Machine-learning estimates for real and hypothetical materials (not calculations):

crystal, symmetry, system, method, remark, result
MgGdGaO4, I4mm, -, ML-HSE, -, "predicted smallest direct band-gap energy Eg,dir 5.12 eV"
CuGeBiS, R3m, at 300 K, ML-r²SCAN, -, ω at 90% κph accumulation 85 cm^-1
ordered In0.75Ga0.25P, P-43m, "O-for-P substitution, in the growth that favours it most", ML-r2SCAN with HSE06 band edges, further charges may be stable, "formation energy (charge +1, Fermi level at VBM) 0.79 eV"
TlBeNbSe4, I-4, -, ML-r²SCAN, -, modulus of elasticity 23.2 GPa